Surrogate-model predictions

ML-predicted r2SCAN+rVV10 predicts that a Ta3B2(100)/copper(110) junction has a work of separation W_sep of 4.35 J/m^2. ML-predicted r2SCAN+rVV10 gives a BaAg5(11-21)/zinc monoarsenide (100) junction (remark: this method failed a lab check: work of separation) a work of separation W_sep of 1.31 J/m^2. ML-predicted r2SCAN+rVV10 gives a CaAg(001)/platinum(111) junction a work of separation W_sep of 3.3 J/m^2. ML-predicted r2SCAN+rVV10 gives P-3m1 La2O3(0001) on R-3m KErTe2(10-11) a work of separation W_sep of 0.55 J/m^2. ML-predicted r2SCAN+rVV10 predicts that Pm-3n Nb3Te(110) on P63/mmc LiO(11-20) (remark: this method failed a lab check: work of separation) has a work of separation W_sep of 6.94 J/m^2. ML-predicted r2SCAN+rVV10 predicts that Cmce CoGe2(110) on Fm-3m LaH2(110) has a work of separation W_sep of 2.1 J/m^2. ML-predicted r2SCAN+rVV10 predicts that a Nb5Te4(100)/nickel carbide (01-12) junction has a work of separation W_sep of 1.91 J/m^2. ML-predicted r2SCAN+rVV10 gives a Ti6O(10-10)/titanium monosilicide (210) junction a work of separation W_sep of 3.62 J/m^2. ML-predicted r2SCAN+rVV10 gives the interface between platinum(111) and ditungsten boride (101) (remark: this method has passed no lab check, and failed one on pairs that react) a work of separation W_sep of 5.25 J/m^2. ML-predicted r2SCAN+rVV10 predicts that the interface between gold(001) and C49-structured titanium disilicide (010) (remark: this method has passed no lab check, and failed one on pairs that react) has a work of separation W_sep of 2.84 J/m^2. ML-predicted r2SCAN+rVV10 gives a hexagonal carbon(0001)/sodium bifluoride (11-20) junction (remark: this method failed a lab check: work of separation) a work of separation W_sep of 0.23 J/m^2. ML-predicted r2SCAN+rVV10 predicts that a tin(100)/calcium orthostannate (111) junction (remark: this method failed a lab check: work of separation) has a work of separation W_sep of 0.83 J/m^2. ML-predicted r2SCAN+rVV10 predicts that a SiGe(110)/rhombohedral lanthanum aluminate (01-12) junction has a work of separation W_sep of 1.16 J/m^2. ML-predicted r2SCAN+rVV10 gives a hexagonal cobalt(0001)/boron arsenide (110) junction (remark: this method failed a lab check: work of separation) a work of separation W_sep of 2.62 J/m^2. ML-predicted r2SCAN+rVV10 predicts that a SrGd2O4(001)/calcium oxide (100) junction has a work of separation W_sep of 1.04 J/m^2. ML-predicted r2SCAN+rVV10 gives Pnma Cr3C2(001) on Im-3m Na(110) a work of separation W_sep of 1.25 J/m^2.